{"compound": "Cs3AcF6", "space_group": "P21/c, monoclinic", "method": "ML-r²SCAN", "electronic permittivity": 2.14}
{"compound": "LaGaO4", "space_group": "P21/c, monoclinic", "method": "ML-r²SCAN", "electronic permittivity": 3.83}
{"compound": "LiIr3P2Se2", "space_group": "P-4m2, tetragonal", "method": "ML-r²SCAN", "electronic permittivity by r2SCAN": 17.1}
{"compound": "SrFe2I6Br2", "space_group": "P3221", "method": "ML-HSE", "electronic permittivity": 3.91}
{"compound": "KNaMgO2", "space_group": "C2/c, monoclinic", "method": "ML-HSE", "electronic permittivity": 2.63}
{"compound": "LaAuS2", "space_group": "Im-3m", "method": "ML-HSE", "electronic permittivity": 6.49}
{"compound": "ZnC4N2H4Cl2", "space_group": "P31m, trigonal", "method": "ML-r2SCAN and r2SCAN+rVV10", "electronic permittivity": 2.92}
{"compound": "LiCrW2O8", "space_group": "C2/c, monoclinic", "method": "ML-r²SCAN", "electronic permittivity": 5.15}
{"compound": "SrMg14NiO16", "space_group": "Pmmm, orthorhombic", "method": "ML-r2SCAN+U and HSE06", "electronic permittivity": 3.15}
{"compound": "Tl4ThSe4", "space_group": "Pbam, orthorhombic", "method": "ML-HSE", "electronic permittivity": 8.6}
{"compound": "NaNb3Mo2O14", "space_group": "R-3m, rhombohedral", "method": "ML-r²SCAN", "electronic permittivity by r2SCAN": 4.51}
{"compound": "cubic perovskite potassium magnesium hydride", "method": "ML-r²SCAN", "electronic permittivity": 3.33}
{"compound": "ordered SrMg1.2Zn0.8O3", "space_group": "R3m, rhombohedral", "method": "ML-r²SCAN", "electronic permittivity by r2SCAN": 3.58}
{"compound": "Ga4GeSb2Se", "space_group": "I-4, tetragonal", "method": "ML-r²SCAN", "electronic permittivity by r2SCAN": 14.6}
{"compound": "Ac2HgO4", "space_group": "C2/m, monoclinic", "method": "ML-r2SCAN and HSE06", "electronic permittivity": 3.87}
{"compound": "K2MnRh2S6", "space_group": "C2/m, monoclinic", "method": "ML-HSE", "electronic permittivity": 8.2}
{"compound": "ordered ZnS0.2Se0.8", "space_group": "I-4m2, tetragonal", "method": "ML-r²SCAN", "electronic permittivity by r2SCAN": 6.21}
{"compound": "NiRe2O8 (nickel perrhenate)", "space_group": "P-3m1, trigonal", "method": "ML-HSE", "electronic permittivity": 3.06}
{"compound": "AlSeF6", "space_group": "R-3, rhombohedral", "method": "ML-HSE", "electronic permittivity": 2.34}
{"compound": "MnZrF6", "space_group": "C2/m", "method": "ML-r2SCAN and HSE06", "electronic permittivity": 2.08}
{"compound": "Zn2InO4", "space_group": "P-1", "method": "ML-HSE", "electronic permittivity": 3.99}
{"compound": "Cs2SO4", "space_group": "I-42m", "method": "ML-HSE", "electronic permittivity": 2.33}
{"compound": "LaYTi2O7", "space_group": "Amm2", "method": "ML-HSE", "electronic permittivity": 4.76}
{"compound": "CuHgAsS3", "space_group": "Cc, monoclinic", "method": "ML-r²SCAN", "electronic permittivity": 10.4}